Within an ML model of the study of adsorption in HSE06 (starting from r2SCAN+rVV10's structures), CuBS(11-20) in R3m is found to have a H adsorption energy (HSE06) of 0.0 eV. Within ML-RPBE, Te2Au2Se2BrCl(101) in Cmc21 is found to have a DFT (RPBE) adsorption energy for H* of 0.1 eV. Within ML-BEEF-vdW, on RPBE's structures, the (0001) surface of TaS2 in P-3m1 is found to have an adsorption energy ΔE_O calculated with the BEEF-vdW functional of 1.3 eV. The (11-22) surface of Sc4InC2S in P-6m2 was studied in an ML model of the study of adsorption in HSE06 (starting from r2SCAN's structures), where its H adsorption energy (HSE06) equals -1.1 eV. The (001) surface of RhNi3Ge4 in Pm was studied in ML-RPBE, where its DFT (RPBE) adsorption energy for H* equals -0.1 eV. Within ML-DFT-r2SCAN, Os7TiO16(110) in Immm is found to have an E_ad of S using r²SCAN of -0.6 eV. Within ML-DFT-r2SCAN, Fe3Ir4Sn(112) in Pmmm is found to have an E_ad of H using r²SCAN of -0.8 eV. MnCd2Ni3(10-10) in P31m was studied in ML-RPBE, where its DFT (RPBE) adsorption energy for C* equals 2.2 eV. Co2CrGa Heusler alloy(111) was studied in ML-RPBE, where its DFT (RPBE) adsorption energy for C* equals 1.3 eV. The (11-20) facet of TiP (titanium(III) phosphide) in P63/mmc was studied in ML-RPBE, where its DFT (RPBE) adsorption energy for H* equals -0.4 eV. The (110) surface of Ti2ZrGe2 in P4/mbm was studied in ML-BEEF-vdW, on RPBE's structures, where its adsorption energy ΔE_H calculated with the BEEF-vdW functional equals -1.0 eV. MnFe5Al4(111) in Fm-3m was studied in an ML model of the study of adsorption in HSE06+D4 (starting from r2SCAN+rVV10's structures), where its E_ads(S) from HSE06+D4 equals -2.5 eV. Within ML-RPBE, RaRe2O6(010) in Cmmm is found to have a ΔE_COOH* (RPBE) of -0.5 eV. Y3Fe7Ni2(10-17) in R-3m was studied in an ML model of the study of adsorption in HSE06 (starting from r2SCAN's structures), where its H adsorption energy (HSE06) equals -0.9 eV. The (210) surface of Co4AlSi7 in P-43m was studied in ML-DFT-r2SCAN, where its ΔE_ads(HCOO) at the r²SCAN level equals -2.5 eV. Within an ML model of the study of adsorption in HSE06+D4 (starting from r2SCAN's structures), Nb6ScAl(100) in Pm-3 is found to have an E_ads(H) from HSE06+D4 of -1.2 eV. Within ML-RPBE, the (101) surface of TbCuSn in Pnma is found to have a ΔE_CO* (RPBE) of -1.3 eV. Within ML-DFT-r2SCAN, Au3Ir4(001) in I4/mmm is found to have a ΔE_ads(H2O) at the r²SCAN level of -0.3 eV. Within an ML model of the study of adsorption in HSE06+D4 (starting from r2SCAN+rVV10's structures), Rb2BeSnTe4(110) in I-42m is found to have a CO adsorption energy (HSE06+D4) of -0.4 eV. The (100) surface of Sr2LaNb3O11 in C2/m was studied in ML-DFT-r2SCAN, where its E_ad of H using r²SCAN equals 0.8 eV. Within an ML model of the study of adsorption in HSE06+D4 (starting from r2SCAN's structures), NbCoRu(10-11) in P63/mmc is found to have an E_ads(O) from HSE06+D4 of -1.9 eV. Within an ML model of the study of adsorption in HSE06+D4 (starting from r2SCAN's structures), the (111) surface of Mg2Ti in Fd-3m is found to have a CO adsorption energy (HSE06+D4) of -2.4 eV. Within an ML model of the study of adsorption in HSE06+D4 (starting from r2SCAN's structures), CuSiN2(100) in Pna21 is found to have an E_ads(O) from HSE06+D4 of 1.4 eV. Within an ML model of the study of adsorption in HSE06+D4 (starting from r2SCAN's structures), the (010) surface of Y2CuInTe4 in Cmcm is found to have an E_ads(F) from HSE06+D4 of -0.5 eV. Within ML-RPBE, TbY2Rh3(110) in P4/mmm is found to have a ΔE_OH* (RPBE) of -1.5 eV. Within an ML model of the study of adsorption in HSE06 (starting from r2SCAN's structures), the (001) facet of Ti(CO3)2 (titanium(IV) carbonate) in P21/c is found to have an adsorption energy E_ads of CO calculated with the HSE06 hybrid functional of -0.1 eV. The (10-10) facet of RhS (rhodium monosulfide) in P63/mmc was studied in ML-RPBE, where its DFT (RPBE) adsorption energy for H* equals -0.1 eV. Cu2HgSiS3Se(010) in Cm was studied in an ML model of the study of adsorption in HSE06+D4 (starting from r2SCAN's structures), where its COOH adsorption energy (HSE06+D4) equals -0.5 eV. Within an ML model of the study of adsorption in HSE06+D4 (starting from r2SCAN's structures), NiGeP(100) in Pmn21 is found to have a COOH adsorption energy (HSE06+D4) of -0.9 eV. Within ML-RPBE, MgNiNb4O12(100) in Cmmm is found to have a DFT (RPBE) adsorption energy for C* of 4.1 eV. The (102) surface of MgZnSe2 in I-42d was studied in an ML model of the study of adsorption in HSE06 (starting from r2SCAN+rVV10's structures), where its H adsorption energy (HSE06) equals 1.8 eV. Within ML-RPBE, TaMnNi4(100) in F-43m is found to have a DFT (RPBE) adsorption energy for O* of -1.1 eV.